Surrogate-model predictions

At the ML-predicted HSE06 level, one N atom in an interstitial position immediately neighbouring one Sn atom in place of a host Hf atom in monoclinic HfO2 (remark: shallow levels aren't counted) shows a -1/-3 ionization level above the VBM of 3.67 eV.

According to estimated HSE06, a single Be interstitial paired with Be at an interstitial site at nearest-neighbour distance in wurtzite GaN (remark: shallow levels aren't counted) has a +4/+2 level relative to the VBM of 2.53 eV.

At the estimated HSE06 level, As on C's site next to Mg on Si's site in 4H-SiC (remark: shallow levels aren't counted) shows a position of the +2/+1 level above the VBM of 0.02 eV.

At the estimated HSE06 level, a nearest-neighbor pair of a zinc atom occupying a gallium site and germanium on the gallium site in monoclinic Ga2O3 (remark: shallow levels aren't counted) shows a +1/0 charge-state transition energy above the VBM of 0.61 eV.